Machine-learning estimates, not calculations

| Crystal | Functional | Remark | Work of separation (WoS) [J m-2] |
|---|---|---|---|
| tetragonal RbAlF$_4$ (100) grown on orthorhombic Sr$_3$As$_4$ (010) | ML-predicted r2SCAN+rVV10 | - | 0.5 |
| R-3m As(0001) on Fm-3m LiF(100) | ML-predicted r2SCAN+rVV10 | this method failed a lab check: work of separation | 0.2 |